Ga4SiS4 (Pa-3) / ML-r2SCAN+rVV10 / orientation-averaged linear expansion coefficient α(300 K) 7.3 ×10⁻⁶ K⁻¹
Pd5NiSn3 (P63/mcm) / ML-r2SCAN, quasi-harmonic to first order / r²SCAN orientation-averaged coefficient of linear thermal expansion at room temperature 14.9 ×10⁻⁶ K⁻¹